Estimated by a model fitted to DFT

[estimated r2SCAN+rVV10] sodium(110) on an O-terminated PtCoO₂(011̄1) substrate (remark: this method has passed no lab check, and failed one on pairs that react): W_sep = 1.83 J m-2
[estimated r2SCAN+rVV10] nickel disilicide (110) [Fm3̄m]/potassium magnesium hydride (100) [Pm3̄m] interface (remark: this method failed a lab check: work of separation): W_sep = 0.65 J m-2
[estimated r2SCAN+rVV10] P-31m Ta2N(10-10) on R-3 CaSnO3(0001) (remark: this method failed a lab check: work of separation): W_sep = 1.42 J m-2
[estimated r2SCAN+rVV10] Im-3m Li(111) on R-3c NaNO3(0001) (remark: this method failed a lab check: work of separation): W_sep = 2.29 J m-2